# Estimates from a network trained on simulations for materials that may not exist

Fe3Co4Si (I4/mmm), neutral Fe vacancy by ML-r2SCAN -> net magnetic moment of the vacancy supercell relative to the pristine supercell -3.444 μ_B
NbB2 (10-11) on NdN (100) by ML-r²SCAN+rVV10 -> interface dipole barrier 1.77 eV
Th5Te4 (P6_3/mcm, No. 193) by ML-r2SCAN -> hyperbolic spectral bandwidth Δ(ħω) 0.000 eV
CeMg2H6 (Cmmm) by ML-r2SCAN -> volume magnetization μ0M 0.108 T
La2Cu6Al (P-3m1, No. 164) by ML-r2SCAN -> D(EF) 0.462 per eV per atom
NiSi (011) (MnP type)–Ir (111) interface by ML-r²SCAN+rVV10 (remark: this method failed a lab check) -> wetting angle θ 68 degrees
Cd(BF4)2 (I222) by ML-r²SCAN and r²SCAN+rVV10 -> R (below Eg) 0.0290
SmCuSi (P4/nmm, No. 129) by ML-r2SCAN -> L* (CIELAB colour) 73.4